All results below come from a machine-learned surrogate that estimates what the named method would give; none is a calculation or measurement. Some random noise has been added.

Our ML-estimated HSE06 estimate of the binding energy (positive if they attract) (between neutral defects) for the complex formed by Ba replacing Mg and C replacing O in cubic magnesium oxide (#225) is about 0.7 eV.
We report the ML-estimated HSE06 pairing energy (neutral pair from neutral constituents, energy cost of separating the pair) for Se on O's site next to Ti on Ga's site in β-Ga2O3 (C2/m) as -0.9 eV.
In ML-estimated HSE06, the binding energy for neutral pair from neutral constituents (positive means attraction) associated with a defect pair of Cu replacing Sn and Bi replacing O in rutile SnO2 is about 4.62 eV.
What does ML-estimated HSE06 give for the E_b (neutral pair from neutral constituents, > 0 is attractive) of the H_S-Oᵢ complex in cubic ZnS? 3.7 eV.
The value we adopt for the ML-estimated HSE06 binding energy for neutral pair from neutral constituents (energy released on pairing) of a Cu interstitial paired with H substituting for O (Cu_i–H_O) in alpha-quartz silica is about 2.8 eV.
With the ML-estimated HSE06 functional, the binding energy of the complex (neutral pair from neutral constituents, > 0 is attractive) for C on Sn's site next to Li on Sn's site in rutile SnO2 (P42/mnm) works out to 1.5 eV.
For a Cu–N defect pair (Cu(Sn)–N(i)) in rutile SnO2 (No. 136), the binding energy (positive if they attract) (between neutral defects) expected from ML-estimated HSE06 is about 2.6 eV.
For reference, the ML-estimated HSE06 binding energy (positive if they attract) (between neutral defects) for a gold interstitial complexed with a nitrogen-for-sulfur substitution in tungstenite (WS2) (P63/mmc, hexagonal) is about 1.60 eV.
Next is Br on C's site next to interstitial Ti in 4H-SiC (P63mc), where ML-estimated HSE06 puts the binding energy (positive if they attract) (between neutral defects) at 0.54 eV.
For a system consisting of a molybdenum interstitial neighboring lithium substituting for gallium in GaP, the ML-estimated HSE06 binding energy (neutral defects, energy released on pairing) is 3.08 eV.
What does ML-estimated HSE06 give for the binding energy of the complex (> 0 is attractive) for neutral defects of a complex of a zirconium-on-tungsten substitution and the zinc interstitial in 2H-tungsten diselenide? about 2.4 eV.
Our ML-estimated HSE06 estimate of the binding energy Eb (energy cost of separating the pair) for neutral pair from neutral constituents for a F–Cl defect pair (F_Te–Clᵢ) in cadmium telluride is about 2.7 eV.
ML-estimated HSE06 predicts the Eb (neutral pair from neutral constituents, energy released on pairing) for a Li interstitial paired with a Br substitutional on O in HfO₂ (Pca2₁) to be about -0.7 eV.
For a vacancy of O next to vanadium on La's site in hexagonal La2O3 (P-3m1), ML-estimated HSE06 gives the binding energy E_b (neutral defects, positive = bound) as about 0.2 eV.
The ML-estimated HSE06 data give the binding energy of the complex (positive = bound) for neutral pair from neutral constituents for the Br-Cu pair (Br(O)–Cu(Be)) in wurtzite beryllia (P6₃mc, hexagonal) as 6.25 eV.
In the ML-estimated HSE06 description of the (Co_{i}–Nb_{Sn}) defect complex in tetragonal SnO, the pair binding energy (neutral pair from neutral constituents, positive means attraction) is 1.1 eV.
For the E_b (positive if bound) for neutral defects for C on W's site next to interstitial Sc in 2H-WS2 (P63/mmc), the ML-estimated HSE06 value is about 2.5 eV.
Based on ML-estimated HSE06, the complex binding energy (neutral pair from neutral constituents, energy released on pairing) for a tungsten interstitial defect next to a hydrogen substitutional on oxygen (Wᵢ–H_O) in tetragonal ZrSiO₄ (I4₁/amd, tetragonal) is estimated at 2.7 eV.
